- Pm-3m AuZn(110) on Pa-3 RuSe2(100): ML-r²SCAN+rVV10 (remark: this method failed a lab check) work of separation 1.48 J m-2
- Ar(100) [Fm-3m] on an YPt2(100) [Fd-3m] substrate: ML-r²SCAN+rVV10 (remark: this method failed a lab check) work of separation 0.29 J m-2